Crystal; Space group; Method; Static dielectric constant κ
NaSmP₄O₁₂; No. 15; ML-r²SCAN; 6.26
AgGaSeTe; No. 190; ML-r²SCAN; 11.6